Estimates, from a fitted model

For each compound: ML-estimated volume per atom [Å³/atom]; ML-estimated highest phonon frequency [cm⁻¹]; ML-estimated bulk modulus [gigapascals]; ML-estimated Debye temperature [kelvin]
Ni$_{2}$RuGaO$_{0.7}$F$_{5.3}$ (P4/mmm) 11.6, 657, 110, 376
BaTa$_{2}$O$_{11}$P$_{1.97}$I$_{0.03}$ 14.4, 1251, 66, 399
HoAl$_{0.9}$Fe$_{0.1}$O$_{3}$ 10.4, 764, 210, 581
BiCF$_{3}$ (P2$_{1}$/c) 16.0, 1099, 24, 177
H8PdC4I4 17.5, 3171, 10, 145
Sb0.05Au0.95BrF6 16.5, 648, 13, 153
H$_{5}$C$_{5}$S$_{2}$O$_{5}$ 11.1, 3299, 11, 263
NiAg2P2O6 (P21/c) 12.2, 1152, 69, 332
K$_{6}$Cs$_{3}$AlSb$_{4}$ (P6$_{3}$/mmc) 41, 278, 15, 142
LiLa(Ru$_{2}$O$_{5}$)$_{2}$ 11.3, 736, 170, 434
Yb$_{9}$Fe$_{4}$Bi$_{9}$ 27, 188, 54, 152
Tb$_{3}$As$_{3}$N$_{2}$O$_{15}$ 13.4, 1163, 90, 379
EuGa5 (P6/mmm) 21, 234, 54, 263
KMn$_{3}$Sn$_{3}$SbF$_{22}$ 15.1, 650, 32, 275
ErAgAs$_{2}$ (P4/nmm) 19.9, 205, 90, 251
RbSmCdSe$_{3}$ 30, 204, 27, 174